Rough figures, taken from calculations and perturbed at random

Q: What does approximate DFT-HSE06 give for Ca_{Hf}–Nb_{Hf} in baddeleyite-type hafnium(IV) oxide?
A: The binding energy (positive if they attract) (Ca_Hf(-2) + Nb_Hf(+1) → Ca_Hf–Nb_Hf(-1)) is 0.88 eV.

Task: estimate the approximate DFT-HSE06 result for Be_{Al}–Ga_{Al} in w-aluminium nitride.
Answer: binding energy (positive if they attract) (Fermi level at mid-gap) -0.33 eV

Q: What does approximate DFT-HSE06 give for La_{Zr}–Y_{Zr} in monoclinic zirconium(IV) oxide (No. 14) (remark: the host may rearrange around La_Zr–Y_Zr(+1); the host may rearrange around La_Zr(+1))?
A: The binding energy (positive if they attract) (La_Zr(+1) + Y_Zr(0) → La_Zr–Y_Zr(+1)) is 1.08 eV.

Q: What does approximate DFT-HSE06 give for In_{Si}–O_{i} in diamond cubic elemental silicon (No. 227)?
A: The binding energy (positive if they attract) (Fermi level at mid-gap) is -0.13 eV.